Machine-learning estimates, not calculations

surrogate r2SCAN+rVV10 gives Cu(111) on LiF(001) (rock salt structure) (remark: this method failed a lab check: a work of adhesion's change between two substrates) an interface separation energy of 0.4 J/m^2. surrogate r2SCAN+rVV10 gives trigonal Sb₂Te(0001)/hexagonal technetium(101̄0) a work of separation per unit area of 2.3 J/m^2. surrogate r2SCAN+rVV10 predicts that cubic Pd₃Sn(111)/hexagonal tungsten disulfide (0001) (remark: this method failed a lab check: work of separation) has a work of separation per unit area of 0.7 J/m^2. surrogate r2SCAN+rVV10 predicts that orthorhombic copper diselenide (101)/tetragonal Cu₂CdSiTe₄(001) (remark: this method failed a lab check: work of separation) has a work of separation per unit area of 0.5 J/m^2.